Estimates, from a fitted model

For each compound: ML-estimated lattice constant c [Å]; ML-estimated bulk modulus [GPa]; ML-estimated rigidity [GPa]
tetragonal MgNi3 [P4/mmm, no. 123]: 8.2 130 58
tetragonal BaCu2N4Sm4 [P4/ncc, no. 130]: 10.6 90 49.7
hexagonal SrTi(SiS3)3 [P-6c2, no. 188]: 9.7 40 20.2
tetragonal Sc4Ga2N [I41/amd, no. 141]: 13.5 110 69
tetragonal Sr13Sn8As22Si6 [I-42m, no. 121]: 10.6 47 25.7
Ca2Cu3Br2O4 [I4/mmm]: 12.6 47 26.1
rhombohedral TlBr3O9 [R-3, no. 148]: 9.8 22 13.0
rhombohedral CsAlS2 [R-3m, no. 166]: 10.7 19 9.1
tetragonal Ca11I4O24 [I41, no. 80]: 11.7 110 58
tetragonal B2PrV2 [I4/mmm, no. 139]: 9.9 130 83
tetragonal Ce2FeAl4Ge2 [I4/mmm, no. 139]: 14.6 90 49.2
hexagonal RbRh6Au4 [P-6m2, no. 187]: 5.1 150 54
tetragonal Tm3Ge6N11 [P4bm, no. 100]: 7.0 150 86
GdI0.8Si1.2 [I41/amd]: 17.3 44 25.8
EuFe2As0.63P1.37 [I4/mmm]: 11.4 54 49.8
trigonal V1.1Se1.03Te0.97 [P-3m1, no. 164]: 7.6 40 17.1